Estimated by a model fitted to DFT

1. hexagonal NbAu2(11-20)/tetragonal Ba2ZnN2(001): estimated r2SCAN+rVV10 (remark: this method failed a lab check: work of separation) W_sep 1.33 J/m2
2. interface between tin(100) and B-terminated titanium diboride (0001): estimated r2SCAN+rVV10 (remark: this method has passed no lab check, and failed one on pairs that react) W_sep 2.24 J/m2